Machine-learning estimates, not calculations

HfZrO4 in Pc, Ta_Zr substitutional defect paired with Sc at a site normally held by Hf at nearest-neighbour distance, an ordered alloy
functional: ML-estimated HSE06
complex binding energy, Sc_Hf(0) + Ta_Zr(+1) → Sc_Hf–Ta_Zr(+1): 0.08 eV

Ge in Fd-3m, Au atom at an interstitial site in the +1 charge state, diamond-cubic
functional: surrogate r2SCAN
rate-limiting migration barrier: 0.29 eV

anatase TiO2, carbon on the oxygen site beside silver replacing a titanium atom
functional: ML-predicted HSE06
remark: shallow levels aren't counted
CBM-referenced depth of ε(+3/+1): 0.87 eV

rutile GeO2 in P42/mnm, I substituting for O with the Na_Ge substitutional defect as its nearest neighbour
functional: ML-HSE06
remark: shallow levels aren't counted
+2/+1 level below the conduction band minimum: 3.03 eV

InP in F-43m, Se migration by the interstitial mechanism, zinc-blende, charge +2
functional: ML-estimated r2SCAN
kinetic barrier to long-range diffusion: 1.2 eV

monoclinic HfO2, first-neighbour pair formed by the Cu_i defect and an interstitial C atom
functional: ML-HSE06
remark: shallow levels aren't counted
ε(-2/-3) − E_V: 5.2 eV

monoclinic Ga2O3, Cl on the O site next to a Cu interstitial
functional: ML-estimated HSE06
remark: shallow levels aren't counted
+2/0 thermodynamic level (from VBM): 3.68 eV

θ-Al2O3, Li_Al-P_O complex
functional: surrogate HSE06
charge-neutral pair binding energy: 4.22 eV

c-BN, Mg on B's site next to Sc on B's site
functional: ML-estimated HSE06
binding energy of the neutral pair: 0.42 eV

InGaAs2, interstitially diffusing Hf carrying total charge +2, ordered zinc-blende
functional: ML-predicted r2SCAN
energy barrier for diffusion (excluding formation): 1.2 eV

4H-SiC in P63mc, Bi_Si-Ti_Si pair
functional: ML-HSE06
binding energy of the complex formed via Bi_Si(-1) + Ti_Si(0) → Bi_Si–Ti_Si(-1): 0.26 eV

wurtzite AlN, extra Fe atom between lattice sites and the V_N defect side by side
functional: surrogate HSE06
neutral complex dissociation energy: 1.89 eV

bixbyite In2O3 in Ia-3, Ca at a site normally held by In and the Si_In substitutional defect on neighbouring sites
functional: ML-predicted HSE06
binding energy for all-neutral constituents: 2.66 eV

monoclinic ZrO2 in P21/c, La on Zr's site next to interstitial vanadium (V, which isn't a vacancy)
functional: ML-predicted HSE06
binding energy of the complex ((La(Zr)–vanadium(i))^-2 from La(Zr)^-1 + vanadium(i)^-1, positive means attraction): 0.18 eV

periclase (MgO), complex of a missing magnesium atom and a vacant magnesium site
functional: ML-predicted HSE06
complex binding energy, v_Mg(-2) + v_Mg(-1) → v_Mg–v_Mg(-3): -0.13 eV

wurtzite BeO, Ti in interstitial configuration [+1]
functional: ML-predicted r2SCAN
migration barrier: 1.65 eV